Approximate values from a learned model for known or invented materials (not simulated directly)

We ran ML-r²SCAN on LiTaMo2 (Cmme) and found that its volume is 16.0 Å^3/atom.